A fitted model's guesses for possibly hypothetical materials (not simulated directly)

ML-r²SCAN+U predicts that Hf3Ge2Ir3PbS18 in P-1, no. 2 has an electron DOS mass mde of 3.6 m0.
ML-r²SCAN+rVV10 predicts that Cs2Tl3Cl5 in C2/m, no. 12 has an electron DOS mass mde of 1.29 m0.